Machine-learning estimates, not calculations

I4/mmm SnF4(001) on P-3m1 MgBe2N2(10-11) was studied in ML-estimated r²SCAN+rVV10, where its work of separation equals 0.76 J/m².
the Pd13Te3(111)/AuZn(110) interface was studied in ML-estimated r²SCAN+rVV10, where its work of separation equals 2.97 J/m².
Within ML-estimated r²SCAN+rVV10, the Ti-ended Ti2SC(0001)/Sb(0001) interface (remark: this method has passed no lab check, and failed one on pairs that react) is found to have a work of separation of 2.32 J/m².
the NdZn(110)/Cu2ZnSnS4(100) interface was studied in ML-estimated r²SCAN+rVV10 (remark: this method failed a lab check: work of separation), where its work of separation equals 2.3 J/m².